the In0.3125Al0.6875As0.3125P0.6875/ZnS0.125Se0.5Te0.375 heterojunction (substrate: AlAs(110)) was studied in ML-HSE06 + SOC, where its estimated energy gap of ZnS0.125Se0.5Te0.375 equals 1.9 eV.
Al0.875Ga0.125As0.25P0.6875Sb0.0625/Al0.125Ga0.875As on GaP0.125Sb0.875(001) was studied in ML-HSE06 + SOC, where its estimated energy gap of Al0.125Ga0.875As equals 0.48 eV.
Within ML-HSE06 + SOC, In0.3125Ga0.6875P/Al0.375Ga0.625As on GaAs(001) is found to have an estimated energy gap of Al0.375Ga0.625As of 1.8 eV.
Within ML-HSE06 + SOC, the Al0.5625In0.4375As0.625Sb0.375/HgMgS (68.75% Hg) heterojunction (substrate: GaSb(001)) is found to have an estimated energy gap of Hg0.6875Mg0.3125S of 1.0 eV.
the ZnCdSe (37.5% Zn)/In0.25Al0.75As0.75P0.25 heterojunction (substrate: Zn0.625Cd0.375Se(001)) was studied in ML-HSE06 + SOC, where its estimated energy gap of In0.25Al0.75As0.75P0.25 equals 1.9 eV.
Within ML-HSE06 + SOC, In0.5Al0.5Sb/Hg0.1875Cd0.8125Se on GaSb(001) is found to have an estimated energy gap of Hg0.1875Cd0.8125Se of 1.0 eV.
the In0.5625Al0.4375As0.75Sb0.25/AlAsP (62.5% P) heterojunction (substrate: In0.25Al0.75Sb(001)) was studied in ML-HSE06 + SOC, where its estimated energy gap of AlAs0.375P0.625 equals 0.50 eV.
Within ML-HSE06 + SOC, the zinc selenide/Al0.25Ga0.75As0.25Sb0.75 heterojunction (substrate: GaAs(110)) is found to have an estimated energy gap of Al0.25Ga0.75As0.25Sb0.75 of 0.7 eV.
Within ML-HSE06 + SOC, the GaAsP (62.5% P)/aluminum phosphide heterojunction (substrate: Ge(110)) is found to have an estimated energy gap of AlP of 2.0 eV.
Ge/Si0.5Ge0.5 on Si0.15625Ge0.84375(001) was studied in ML-HSE06 + SOC, where its estimated energy gap of Si0.5Ge0.5 equals 0.8 eV.
the SiGe (93.75% Ge)/SiGe (56.25% Ge) heterojunction (substrate: Si0.75Ge0.25(110)) was studied in ML-HSE06 + SOC, where its estimated energy gap of Si0.4375Ge0.5625 equals 0.8 eV.
Within ML-HSE06 + SOC, GaP/InP on ZnTe(001) is found to have an estimated energy gap of InP of 1.1 eV.